Machine-learning estimates, not calculations

At the estimated r²SCAN+rVV10 level, rhombohedral yttrium oxyfluoride (0001) with a cubic MgPd(111) overlayer (remark: this method failed a lab check: work of separation) shows a work of separation of 0.55 J/m^2. At the estimated r²SCAN+rVV10 level, P-3m1 Sc2C(01-11) on P4/nmm ThOS(001) (remark: this method failed a lab check: work of separation) shows a work of separation of 1.21 J/m^2. According to estimated r²SCAN+rVV10, Fm-3m Co(100) on C2/m Nb6C5(110) has a work of separation of 3.71 J/m^2. According to estimated r²SCAN+rVV10, Im-3m Fe(110) on Fdd2 Au2O3(110) (remark: this method failed a lab check: work of separation) has a work of separation of 4.62 J/m^2. According to estimated r²SCAN+rVV10, rhombohedral sodium yttrium sulfide (0001) with a zinc-blende beryllium telluride (111)A overlayer has a work of separation of 0.67 J/m^2. According to estimated r²SCAN+rVV10, orthorhombic lanthanum ferrite (100) with a rhombohedral calcium hexafluoroplatinate (01-12) overlayer has a work of separation of 1.24 J/m^2. At the estimated r²SCAN+rVV10 level, cubic sodium bromide (100) with a hexagonal scandium oxysulfide (0001) overlayer shows a work of separation of 0.26 J/m^2. At the estimated r²SCAN+rVV10 level, a film of sodium(110) on potassium chloride (001) (remark: this method failed a lab check: a work of adhesion's change between two substrates) shows a work of separation of 0.17 J/m^2. According to estimated r²SCAN+rVV10, rhombohedral thallium bismuth sulfide (0001) with a tetragonal Nb4N5(100) overlayer (remark: this method failed a lab check: work of separation) has a work of separation of 1.08 J/m^2. At the estimated r²SCAN+rVV10 level, Cu3Au(111) on YF3(001) (β-YF3 structure) (remark: this method failed a lab check: a work of adhesion's change between two substrates) shows a work of separation of 0.65 J/m^2. According to estimated r²SCAN+rVV10, tetragonal Ta3B2(100) with a CsCl-type YbPd(111) overlayer has a work of separation of 3.42 J/m^2. At the estimated r²SCAN+rVV10 level, defect chalcopyrite zinc aluminum telluride (100) with a tetragonal barium calcium tungstate (001) overlayer shows a work of separation of 0.38 J/m^2. According to estimated r²SCAN+rVV10, Pn-3m SiC2N4(110) on Immm Na2PtO2(001) has a work of separation of 0.42 J/m^2. At the estimated r²SCAN+rVV10 level, orthorhombic RbO(011) with a perovskite lanthanum lutetium oxide (111) overlayer shows a work of separation of 0.69 J/m^2. At the estimated r²SCAN+rVV10 level, orthorhombic lanthanum yttrium oxide (100) with a cubic yttrium oxide (110) overlayer shows a work of separation of 1.49 J/m^2. According to estimated r²SCAN+rVV10, tetragonal CoPt(100) with a tetragonal titanium hydride (101) overlayer has a work of separation of 3.93 J/m^2. At the estimated r²SCAN+rVV10 level, hexagonal Nb2AlC(0001) with a cubic Sr3SnO(110) overlayer shows a work of separation of 1.44 J/m^2. According to estimated r²SCAN+rVV10, silicon carbide (111)A [F-43m] with a cubic iridium(111) overlayer (remark: this method failed a lab check: work of separation) has a work of separation of 5.07 J/m^2. At the estimated r²SCAN+rVV10 level, Fm-3m Ni(110) on Cmc21 Si2N2O(100) (remark: this method failed a lab check: work of separation) shows a work of separation of 2.39 J/m^2. According to estimated r²SCAN+rVV10, orthorhombic silver thiophosphate (010) with a cubic yttrium dihydride (111) overlayer (remark: this method failed a lab check: work of separation) has a work of separation of 1.72 J/m^2. At the estimated r²SCAN+rVV10 level, Pm-3n Nb3Te(111) on Im-3m Nb(110) shows a work of separation of 3.77 J/m^2. According to estimated r²SCAN+rVV10, Pm-3m TaIr3(111) on I4/mcm V5Si3(101) has a work of separation of 5.14 J/m^2. At the estimated r²SCAN+rVV10 level, cubic vanadium nitride (100) with a β′-NbRu(110) overlayer shows a work of separation of 3.05 J/m^2. According to estimated r²SCAN+rVV10, trigonal silica(10-10) with a cubic iridium(111) overlayer (remark: this method failed a lab check: work of separation) has a work of separation of 2.66 J/m^2.